The following values are all machine-learning estimates of the named functional's results, rather than calculations or measurements. Some random noise has been added.

Density functional theory with ML-predicted HSE06 puts the pair stabilization energy (energy saved by combining two neutral defects into a neutral complex) for the nearest-neighbour configuration of an added Li atom on top of the layer and one Au atom adsorbed on the sheet in monolayer MoTe2 at 1.7 eV.
Result for a single Cl interstitial adjacent to one Ge atom in place of a host Sr atom in tetragonal SrTiO3, ML-predicted HSE06 level, association energy (energy released on pairing, with all species neutral): 4.5 eV.
If you need the binding energy (drop in energy from two distant neutral defects to one neutral pair) for a single W atom replacing Cu and an interstitial Ni atom in adjacent positions in the cuprite Cu2O lattice, ML-predicted HSE06 gives about 1.7 eV.
As for Nb at a site normally held by Ga in the first coordination shell of one Fe atom in an interstitial position in zinc-blende GaAs (remark: all defects neutral), the defect-defect binding energy with ML-predicted HSE06 comes out at 1.37 eV.
